Estimates from a network trained on simulations

[ML-r2SCAN] Ba₂BO₃Br (space group P3̄m1): effective mass of holes = 2.27 m0
[ML-r2SCAN] AlCd₂SbS₅ (space group P4): effective mass of holes = 1.49 m0
[ML-r2SCAN+U] LaSb₃Mn₄O₁₂ (space group Pm): effective mass of holes = 5.1 m0
[ML-r2SCAN+rVV10] Ca₆TeSe₃S₂ (space group C2/m): effective mass of holes = 0.69 m0
[ML-r2SCAN] NaBiCuF6 (space group P1): effective mass of holes = 12.7 m0
[ML-r2SCAN+rVV10] InNaTeS (space group Cc): effective mass of holes = 0.76 m0
[ML-r2SCAN] La₃AgSiS₇ (space group P6₃): effective mass of holes = 1.68 m0
[ML-r2SCAN+rVV10] Li₂NaCs₃I₁₂Cl₅ (space group I4̄): effective mass of holes = 4.2 m0